rhombohedral Li₂InScCO₂ in #160 was studied in ML-r2SCAN, where its electronic permittivity equals 7.0.
monoclinic CsSb₂F₁₁ in #14 was studied in ML-HSE06, where its electronic permittivity equals 2.0.
monoclinic tantalum pentoxide (Ta₂O₅) in #15 was studied in ML-r2SCAN, where its electronic permittivity by r2SCAN equals 5.1.
Within ML-r2SCAN, trigonal RbZnLuF₆ in #143 is found to have an electronic permittivity by r2SCAN of 2.2.